Approximate values from a learned model.

ML-r2SCAN predicts that tetragonal Sc₃Rh₂In in P4/mmm has a colour CIELAB (L*) of 73.4. ML-r2SCAN gives orthorhombic BaLa₂Ga₂Ge₃ in Cmcm a lowest plasma frequency of 1.94 eV. ML-r2SCAN predicts that tetragonal LuAg₂Co₂ in I4/mmm has a longitudinal sound speed of 4.02 km/s. ML-r2SCAN+U and HSE06 gives hexagonal CaIn(CO₃)F₂ in P6₃ a largest longitudinal e of 0.43 C/m².